Approximate values from a learned model for materials that may not exist

tetragonal B1 Mg2 P2 Pd15 Si1 (space group I4/mmm) | ML-r²SCAN | daylight through a 10 nm film 22.3 %
tetragonal Al2 B1 La1 Ni2 (space group P4/mmm), neutral Al vacancy, in the aluminum-rich limit | ML-r²SCAN | unrelaxed formation energy 2.63 eV
Rb2Y3Ga2Ag3Sn6Te15 (space group C2) | ML-r2SCAN + spin-orbit coupling | r2SCAN gap with the coupling 0.68 eV
hexagonal Cu1 Mg2 W3 (space group P63/mmc) | ML-r²SCAN | highest plasma frequency 4.60 eV
Ta2GeMo5N4 (space group C2/m) | ML-r²SCAN | least unscreened plasma energy over polarisations 2.21 eV
orthorhombic F8 Mg2 Sr1 Zn1 (space group Cmmm) | ML-r2SCAN + spin-orbit coupling | valence spin splitting 0.00 meV
orthorhombic Ba2 O6 Sr1 Te1 (space group Pnnm) | ML-r2SCAN shifted to the HSE06 gap | refractive index at 589 nm 1.88
triclinic F2 H10 O6 S10 (space group P-1) | ML-r2SCAN+rVV10 shifted to the HSE06 gap | Abbe number 20.6
interface between Rh(001) and BaWO4(101) | ML-r2SCAN+rVV10 (remark: this method failed a lab check) | work of adhesion (at most twice the metal's surface energy) 0.77 J/m²
rhombohedral Ge3 La1 Pd8 (space group R3m) | ML-r²SCAN | interband ε2 (0.5 eV) 81
orthorhombic Co3 Sc2 Ti1 (space group Cmmm) | ML-r²SCAN | resistivity times mean free path along worst axis 16.3 ×10⁻¹⁶ Ω m²
orthorhombic Ga1 S5 Sc1 Sr2 (space group Cmc21), Ga vacancy, at the defect's most favorable μ limit | ML-r2SCAN with HSE06 band edges (remark: further charges may be stable) | formation energy with Fermi level at valence band top (charge +2) 0.15 eV